Estimates only: a machine-learned model predicted what each named method would give, and no value below is a calculation or measurement. Some random noise has been added.

Property: work of separation (relaxed, with the impurity staying on whichever surface gives the lower energy); system: Mo-ended Mo3Si(001) (A15 structure) covered first with an amount of Mn equivalent to 0.29 ML and then with CoAl(110) (remark: this method has passed no lab check, and failed one on pairs that react); ML-predicted r2SCAN+rVV10 value: 4.1 J/m2.
This section concerns Rh(001)/zircon-type ZrSiO4(101) with an amount of Ti equivalent to 0.94 ML between film and substrate (remark: this method failed a lab check: a work of adhesion's change between two substrates), whose work of separation in ML-predicted r2SCAN+rVV10 is 2.5 J/m².
The ML-predicted r2SCAN functional places the relaxed interfacial work of separation for Pd(001) in contact with TaN-ended tungsten carbide-type TaN(10-11) across an interface containing B at a coverage of 0.17 ML (remark: not checked against measurements) at 2.9 J/m².
As for Ru(0001) on Pd-ended PdCoO2(0001) (delafossite structure) with 6.3 S atoms per square nanometre between them (remark: this method has passed no lab check, and failed one on pairs that react), the work of separation with ML-predicted r2SCAN+rVV10 comes out at 2.7 J/m2.
For Bi(0001) on MnP-type PtSi(111) with 5.3e14 atoms/cm² of Cl where the two meet (remark: this method has passed no lab check, and failed one on pairs that react), the relaxed separation work expected from ML-predicted r2SCAN+rVV10 is about 0.37 J/m2.
This section concerns the Ru(0001)/Ti-ended tetragonal perovskite-type PbTiO3(100) interface with 0.45 ML of B (remark: not checked against measurements), whose interfacial work of separation in ML-predicted r2SCAN is 2.4 J/m².
Based on ML-predicted r2SCAN+rVV10, the relaxed separation work (lower of the values for leaving the impurity on the film or on the substrate) for YF3(111) (β-YF3 structure) covered first with O at an areal density of 11.8 nm^-2 and then with In(101) (remark: this method failed a lab check: a work of adhesion's change between two substrates) is estimated at about 1.1 J/m².
The table lists the ML-predicted r2SCAN+rVV10 relaxed film-substrate work of separation for Cu3Au(111) bonded to C49-type TiSi2(111) with an amount of F equivalent to 0.46 ML in between (remark: this method has passed no lab check, and failed one on pairs that react) as about 0.8 J/m2.
Using ML-predicted r2SCAN+rVV10, we find that the relaxed separation work for a film of Ni(001) on LiTaO3(11-20) (lithium niobate structure) with Al at a dose of 1.2e15 cm^-2 at the interface (remark: this method failed a lab check: a work of adhesion's change between two substrates) is about 2.0 J/m².
If you need the work of separation (relaxed separated slabs minus the joined interface, per unit area, with the impurity on its preferred side) for NiAl(110) on WB(110) (α-MoB structure) with an amount of F equivalent to 0.61 ML where the two meet (remark: this method has passed no lab check, and failed one on pairs that react), ML-predicted r2SCAN+rVV10 gives 1.06 J/m².
If ML-predicted r2SCAN+rVV10 is used for a layer of Mo(110) on a substrate of Mo-ended CuAl2-type Mo2B(001) with O at a dose of 9.8e14 cm^-2 sandwiched between them (remark: this method has passed no lab check, and failed one on pairs that react), the resulting relaxed work of separation (impurity left on the energetically preferred surface) is 3.35 J/m2.
For reference, the ML-predicted r2SCAN work of separation (relaxed, with the impurity staying on whichever surface gives the lower energy) for Zn(0001) deposited over Al at an areal density of 13.4 nm^-2 on NbB(111) (CrB structure) (remark: not checked against measurements) is 1.4 J/m2.
The relaxed separation work that ML-predicted r2SCAN assigns to an interface holding 13.8 F atoms per square nanometre between Sn(100) and HfGeO4(001) (scheelite structure) (remark: not checked against measurements) is about 0.46 J/m2.
Going by ML-predicted r2SCAN, the work of separation (relaxed, with the impurity staying on whichever surface gives the lower energy) for W-ended CuAl2-type W2B(001) coated with Mg(0001), with 0.95 ML of H at the boundary (remark: not checked against measurements) should be 2.0 J/m2.
Within ML-predicted r2SCAN+rVV10, the work of adhesion (energy per area to part the interface into relaxed surfaces, leaving the impurity where the energy is lower) for an interface holding an amount of Cl equivalent to 0.40 ML between V(110) and fluorite-type PbF2(111) (remark: this method failed a lab check: a work of adhesion's change between two substrates) comes to 0.8 J/m2.
The relaxed work of adhesion that ML-predicted r2SCAN assigns to Pd(001) bonded to PtCoO2(11-20) (delafossite structure) with F impurities at 6.9e14 cm⁻² in between (remark: not checked against measurements) is about 1.69 J/m².
For Zn(0001) in contact with molybdenum disilicide-type MoSi2(110) across an interface containing an amount of Cr equivalent to 0.62 ML (remark: not checked against measurements), we find the ML-predicted r2SCAN relaxed separation work to be 3.39 J/m².
